Estimated by a model fitted to DFT

Within ML-r2SCAN+rVV10, ZrS(001) [P4/nmm] deposited on Co(100) [Fm3̄m] is found to have a work per unit area to separate the interface into two free surfaces of 2.33 J/m². Within ML-r2SCAN+rVV10, Fm-3m Ni(100) on Im-3m Ir3Ge7(100) is found to have a work per unit area to separate the interface into two free surfaces of 3.56 J/m². Within ML-r2SCAN+rVV10, SrAg₅(0001) [P6/mmm] deposited on Sc₂C(0001) [P3̄m1] is found to have a work per unit area to separate the interface into two free surfaces of 2.53 J/m². Within ML-r2SCAN+rVV10, Fm-3m Ir(100) on Fdd2 Y3Ge5(001) is found to have a work per unit area to separate the interface into two free surfaces of 4.47 J/m². CuPd(110) on Ti-ended Ti5Si3(0001) (Mn5Si3 structure) was studied in ML-r2SCAN+rVV10 (remark: this method has passed no lab check, and failed one on pairs that react), where its reversible work per unit area to separate the interface into two free surfaces equals 3.97 J/m². Within ML-r2SCAN+rVV10, Cmcm V2B3(010) on Pa-3 ZnSe2(110) (remark: this method failed a lab check: work of separation) is found to have a work per unit area to separate the interface into two free surfaces of 2.96 J/m². Within ML-r2SCAN+rVV10, I41md NbP(103) on Fm-3m RbF(100) (remark: this method failed a lab check: work of separation) is found to have a work per unit area to separate the interface into two free surfaces of 0.4 J/m². Within ML-r2SCAN+rVV10, Ca(100) [Fm3̄m] deposited on SiO₂(001) [P4₁2₁2] (remark: this method failed a lab check: work of separation) is found to have a work per unit area to separate the interface into two free surfaces of 2.97 J/m². NaI(110) [Fm3̄m] deposited on Ca₂PI(101̄4) [R3̄m] was studied in ML-r2SCAN+rVV10, where its work per unit area to separate the interface into two free surfaces equals 0.36 J/m². Ir(110) [Fm3̄m] deposited on K(100) [Im3̄m] was studied in ML-r2SCAN+rVV10, where its work per unit area to separate the interface into two free surfaces equals 1.72 J/m². P4/mmm TaRu(101) on P21/m ZrS3(001) was studied in ML-r2SCAN+rVV10 (remark: this method failed a lab check: work of separation), where its work per unit area to separate the interface into two free surfaces equals 2.34 J/m². RbI(110) [Fm3̄m] deposited on SrF₂(110) [Fm3̄m] was studied in ML-r2SCAN+rVV10, where its work per unit area to separate the interface into two free surfaces equals 0.36 J/m². Pt(111) on MgCO3(10−14) (calcite structure) was studied in ML-r2SCAN+rVV10 (remark: this method failed a lab check: a work of adhesion's change between two substrates), where its reversible work per unit area to separate the interface into two free surfaces equals 0.57 J/m². P63/mmc WSe2(0001) on Pnma BaH2(001) was studied in ML-r2SCAN+rVV10, where its work per unit area to separate the interface into two free surfaces equals 0.35 J/m². Within ML-r2SCAN+rVV10, SrCN₂(011̄2) [R3̄m] deposited on Ta₃N₅(110) [Cmcm] is found to have a work per unit area to separate the interface into two free surfaces of 1.32 J/m². Within ML-r2SCAN+rVV10, Bi₄Se₃(0001) [R3̄m] deposited on RbLuO₂(101̄4) [R3̄m] (remark: this method failed a lab check: work of separation) is found to have a work per unit area to separate the interface into two free surfaces of 0.42 J/m².